Rough figures, taken from calculations and perturbed at random

With approximate DFT-r2SCAN, we obtain for Mg migration by the vacancy mechanism in ZnTe (F-43m) (zinc-blende, on Zn's site, paired with a vacancy of Zn, charge -2) an E_mig for 3D diffusion of 1.1 eV. Calculations on diffusion of interstitial H in fcc Pt (#225) with approximate DFT-r2SCAN yield an E_mig for 3D diffusion of 0.21 eV. With approximate DFT-r2SCAN, we obtain for Ag migration by the vacancy mechanism in Ru (P63/mmc) (hcp, on Ru's site, paired with a vacancy of Ru) an E_mig for 3D diffusion of 2.23 eV. With approximate DFT-r2SCAN, we obtain for Si-vacancy-assisted migration of Si-site Te in 3C-SiC (#216) (charge state 0) (remark: r2SCAN's barrier changed by +0.47 eV from the smaller supercell to the larger, so it may not be converged in the cell's size; The program warned of excitonic_instability at the lowest form or on the highest hop, so an electronic state may not be the lowest; At the highest saddle the closed shell isn't the lowest electronic state) an E_mig for 3D diffusion of 4.98 eV. Calculations on diffusion of interstitial Br in ordered crystalline InGaZnO4 (#10) (charge state -1) with approximate DFT-r2SCAN (remark: r2SCAN's barrier changed by -0.40 eV from the smaller supercell to the larger, so it may not be converged in the cell's size; In r2SCAN another form that isn't compact lies up to 0.2 eV below the one that the barrier counts from) yield a migration energy (Em) parallel to [0 1 0] of 0.94 eV. Calculations on diffusion of interstitial Sb in fluorite-type CaF2 (#225) (charge state -1) with approximate DFT-HSE06 (remark: The lowest form's or the saddle's largest moves, in the smaller cell and then in HSE06, add up to over 0.8 Å, so HSE06's value is less sure) yield an E_mig for 3D diffusion of 0.29 eV. Calculations on diffusion of interstitial Mn in wurtzite GaN (#186) (charge state +2, unpaired electrons: 5) with approximate DFT-r2SCAN yield a migration energy in the (0 0 1) plane of 1.76 eV. With approximate DFT-r2SCAN, we obtain for S migration by the vacancy mechanism in BN (P63/mmc) (hexagonal, on N's site, paired with a vacancy of N, charge +2) (remark: The guest and the vacancy have formal charges of one sign, so they may repel, and be kept together only by the definition; At the highest saddle the closed shell isn't the lowest electronic state) an E_mig for 3D diffusion of 5.42 eV. With approximate DFT-HSE06, we obtain for diffusion of interstitial Cu in zinc-blende GaP (#216) (charge state +1) an E_mig for 3D diffusion of 0.55 eV. With approximate DFT-r2SCAN, we obtain for Cu migration by the interstitial mechanism in LaAlO3 (R-3c) (rhombohedral, charge +1) an E_mig for 3D diffusion of 1.1 eV. With approximate DFT-r2SCAN, we obtain for Ge migration by the interstitial mechanism in ZrSiO4 (I41/amd) (zircon-type, charge +4) (remark: r2SCAN's barrier changed by +0.51 eV from the smaller supercell to the larger, so it may not be converged in the cell's size) a migration energy (Em) parallel to [0 0 1] of 1.06 eV. With approximate DFT-r2SCAN, we obtain for diffusion of interstitial Ag in α-quartz SiO2 (#154) (charge state 0, unpaired electrons: 1) (remark: The lowest form's or the saddle's largest moves, in the smaller cell and then in HSE06, add up to over 0.8 Å, so HSE06's value is less sure) a migration energy (Em) parallel to [0 0 1] of 0.21 eV. Calculations on Ga-vacancy-assisted migration of Ga-site B in zinc-blende GaAs (#216) (charge state -3) with approximate DFT-HSE06 yield an E_mig for 3D diffusion of 2.81 eV. Calculations on diffusion of interstitial Sb in zircon-type HfSiO4 (#141) (charge state +3) with approximate DFT-r2SCAN yield a migration energy (Em) parallel to [0 0 1] of 1.46 eV. With approximate DFT-r2SCAN, we obtain for diffusion of interstitial Ni in zinc-blende BAs (#216) (charge state 0) an E_mig for 3D diffusion of 1.04 eV. Calculations on Na migration by the interstitial mechanism in YOF (R-3m) (rhombohedral, charge +1) with approximate DFT-r2SCAN yield a migration energy in the (0 0 1) plane of 3 eV. Calculations on Sn migration by the interstitial mechanism in ZnSe (F-43m) (zinc-blende, charge 0) with approximate DFT-HSE06 yield an E_mig for 3D diffusion of 1.19 eV. Calculations on diffusion of interstitial B in garnet Y3Al5O12 (#230) (charge state +3) with approximate DFT-HSE06 yield an E_mig for 3D diffusion of 1.62 eV. Calculations on Au-vacancy-assisted migration of Au-site Mo in fcc Au (#225) with approximate DFT-r2SCAN yield an E_mig for 3D diffusion of 1.02 eV. Calculations on diffusion of interstitial F in fluorite-type NiSi2 (#225) with approximate DFT-r2SCAN yield an E_mig for 3D diffusion of 1.27 eV. With approximate DFT-r2SCAN, we obtain for diffusion of interstitial Ge in β-Ga2O3 (#12) (charge state +4) (remark: In r2SCAN a form with the displaced host atom further from the guest, or the host further rearranged, lies up to 0.1 eV below the lowest compact form) a migration energy (Em) parallel to [0 0 1] of 0.76 eV.